Values estimated by a neural network for real and hypothetical materials (not simulated directly):

| crystal | space group | theory | maximum Drude plasma frequency [eV] |
|---|---|---|---|
| Y2FeGe4Ru | #186 | ML-DFT (r2SCAN) | 2.3 |
| FePd5Si | #123 | ML-DFT (r2SCAN) | 4.2 |
| Sc9Nb4C3N9 | #123 | ML-DFT (r2SCAN) | 4.8 |
| La3Mg5TiBr | #123 | ML-DFT (r2SCAN) | 2.5 |
| NiLi4P3 | P63mc | ML-DFT (r2SCAN) | 3.8 |
| Ba6Cu3Ni9Sb8As4 | #164 | ML-DFT (r2SCAN) | 3.7 |
| Gd3Ga11Be4 | P6/mmm | ML-DFT (r2SCAN) | 4.2 |
| Pd5AlS | P4/mmm | ML-DFT (r2SCAN) | 3.3 |